Learned estimates of DFT results for known or invented materials.

Mo5Ta2 (space group P31m) | ML-DFT-r2SCAN | estimated VBM–CBM gap: 0.00 eV
Ti15TaC16S8 (space group P3m1) | ML-DFT-r2SCAN | estimated VBM–CBM gap: 0.00 eV